At the ML-PBE0 level, triclinic Lu17Al6WO36 (space group P1) shows a heat of formation of -3.46 eV per atom.

According to ML-r2SCAN, orthorhombic Ba2Ac2Te2O3 (space group Cmcm) has a heat of formation of -2.93 eV per atom.

At the ML-rev-vdW-DF2 level, Ta6InSb (space group P-3m1) shows a heat of formation of 0.02 eV per atom.

At the ML-r2SCAN level, cubic ordered Ba0.5Sr0.5Ga2O4 (space group F-43m) shows a heat of formation of -2.39 eV per atom.

According to ML-r²SCAN+rVV10, CsGe7P15 (space group R3m) has a heat of formation of -0.10 eV per atom.

According to ML-r2SCAN, monoclinic Mg15Si3Ge9Ir5 (space group C2/c) has a heat of formation of -0.39 eV per atom.

At the ML-r²SCAN+rVV10 level, monoclinic Na3Ca2UTe6 (space group C2/m) shows a heat of formation of -1.35 eV per atom.

According to ML-r2SCAN, orthorhombic KBaHf8GeN13 (space group Imm2) has a heat of formation of -1.58 eV per atom.

According to ML-r2SCAN, monoclinic ordered Ta0.5Nb0.5IrGe (space group Pm) has a heat of formation of -0.73 eV per atom.

According to ML-r2SCAN, trigonal ScCu3Ga2 (space group P-3m1) has a heat of formation of -0.29 eV per atom.

According to ML-r2SCAN, SmRhBi (space group Pnma) has a heat of formation of -0.83 eV per atom.

According to ML-r²SCANh, CaGa4O7 (space group Pmn21) has a heat of formation of -2.26 eV per atom.